crystal & method & free energy of segregation to grain boundaries [eV] \\
\hline
gold in palladium at 500 K & ML-r2SCAN & -0.17 \\
potassium in tantalum at 450 K & ML-r2SCAN & -1.79 \\
gallium in copper at 550 K & ML-r2SCAN & -0.23 \\
O in Co at 600 K & ML-r2SCAN & -1.03 \\
S in Al at 550 K & ML-r2SCAN & -1.06 \\
nitrogen in copper at 800 K & ML-r2SCAN & -0.57 \\
boron in tungsten at 650 K & ML-r2SCAN & -3.41 \\
oxygen in tungsten at 650 K & ML-r2SCAN & -3.15 \\
H in Al at 550 K & ML-r2SCAN & -0.20 \\
oxygen in aluminum at 450 K & ML-r2SCAN & -0.35 \\
palladium in gold at 600 K & ML-r2SCAN & -0.06 \\